- Lu6Ga3Ni2Mo4 (Immm): ML-DFT (r2SCAN) plasma frequency 2.82 eV
- Sr3NiIn3 (C2/m): ML-DFT (r2SCAN) plasma frequency 2.86 eV
- SrMgZr2Zn2Ga (I4/mmm): ML-DFT (r2SCAN) plasma frequency 2.90 eV
- Sr2Ca5Ag2 (Cmce): ML-DFT (r2SCAN) plasma frequency 2.63 eV